# Properties predicted by machine learning for known or invented materials (not first-principles results)

Task: estimate the ML-r²SCAN result for Sc3Ca on amorphous ZrO2 (remark: a learned potential made the glass; this method failed a lab check).
Answer: effective work function of the metal on the dielectric 3.53 eV

Task: estimate the ML model of a dielectric-dependent hybrid+SOC result for PbHfO3/PbZrO3 (substrate: Ba0.5Pb0.5Ti0.25Ge0.75O3(001)) (remark: this method failed a lab check).
Answer: barrier height for holes going from the first layer to the second layer -0.01 eV

Q: What does an ML model of a dielectric-dependent hybrid+SOC give for KTaO3/NaTaO3 (substrate: KTaO3(001)) (remark: this method failed a lab check)?
A: The barrier height for electrons going from the first layer to the second layer is 0.33 eV.

Task: estimate the ML-r2SCAN with HSE06 band edges result for TiAl on SiGe(110) (remark: this method failed a lab check).
Answer: electron barrier height 0.51 eV

Task: estimate the ML-r2SCAN with HSE06 band edges result for a Hf contact to AlGaN2(0001) (remark: this method failed a lab check).
Answer: electron barrier height 1.37 eV

Task: estimate the ML-r2SCAN and HSE06 result for tetragonal ScAgCl4 (space group I4_1/a, No. 88).
Answer: electronic dielectric constant 3.32

Task: estimate the ML-r2SCAN+rVV10 result for the interface between Rh(111) and LaB6(111) (remark: this method failed a lab check).
Answer: ideal work of separation (W_sep) 3.30 J/m²

Q: What does ML-r²SCAN give for monoclinic Ba4Zn3Te3PtO18 (space group Cc, No. 9)?
A: The formation energy is -1.85 eV per atom.

Q: What does ML-r2SCAN+rVV10 give for monoclinic SrLi4P3 (space group P2_1/m, No. 11)?
A: The mean linear CTE at room temperature is 19.9 ppm/°C.

Task: estimate the ML-r2SCAN+rVV10 result for trigonal ZrGaCsBr6 (space group P-31c, No. 163).
Answer: G 5.2 GPa

Q: What does ML-r2SCAN+rVV10 give for Fr2CdBr2Cl2 (space group I4/mmm)?
A: The electron effective mass is 0.42 mₑ.

Task: estimate the ML-r²SCAN result for orthorhombic MoRhCa (space group Pbcm, No. 57).
Answer: plasma frequency 3.47 eV

Q: What does ML-r²SCAN give for a NbSi/a-HfSiO4 gate stack, with 2 interfacial O atoms per nm² (remark: a learned potential made the glass)?
A: The work per unit area to separate the interface without relaxation is 1.46 J/m².

Task: estimate the ML-r²SCAN result for MoNi2RhPt (space group P21/m).
Answer: predicted bandgap 0.00 eV

Task: estimate the ML-r2SCAN+rVV10 result for amorphous Zn24.9W10.1La3.9O61.1 (remark: a learned potential made the glass).
Answer: formation energy -2.08 eV per atom

Task: estimate the ML-r²SCAN result for Zr5Cr (space group C2/m).
Answer: predicted bandgap 0.00 eV

Task: estimate the ML-r²SCAN result for BaGdAlH8 (space group F-43m) (remark: without LO-TO splitting).
Answer: highest-frequency Γ mode without LO–TO splitting 1623 cm-1

Q: What does ML-r2SCAN+rVV10 with HSE06 band edges give for Cr(110) on LiGaO2(010) (β-NaFeO2 structure)?
A: The electron barrier height is 0.96 eV.

Q: What does ML-r²SCAN give for a neutral Vac_Se center in trigonal Tb2TeSe2 (space group P-3m1, No. 164) (Se-rich)?
A: The formation energy is 4.37 eV.

Task: estimate the ML-r²SCAN result for cubic PbCo6Mg2Y13 (space group Im-3, No. 204).
Answer: predicted bandgap 0.00 eV

Q: What does ML-r²SCAN give for the (10-13) surface of BiMgC2 (space group P63/mmc)?
A: The work function is 3.85 eV.

Q: What does ML-r2SCAN+rVV10 give for tetragonal Ca2Sr2Sb2O (space group I4/mmm, No. 139) (at 300 K)?
A: The phonon thermal conductivity of the isotopically pure crystal is 4.2 W/mK.

Q: What does ML-r2SCAN+rVV10 give for a Zr(0001) contact to 1L-α-In2Se3 (tetrahedral In down)?
A: The energy per unit area to separate the interface into unrelaxed slabs is 5.83 J/m².

Q: What does ML-r²SCAN give for the (11-20) surface of Lu3Hf2N4 (space group R-3m)?
A: The r²SCAN adsorption energy of O is -3.62 eV.